K₂BeSnSe₄ [I4̄2m] | ML-r2SCAN | mean lattice thermal conductivity with one isotope of each element at 300 K by the Boltzmann equation in r2SCAN: 1.86 W/(m K)
Ca₆Sc₆NbAsO₁₉ [Cm] | ML-r2SCAN | mean lattice thermal conductivity with one isotope of each element at 300 K by the Boltzmann equation in r2SCAN: 3.3 W/(m K)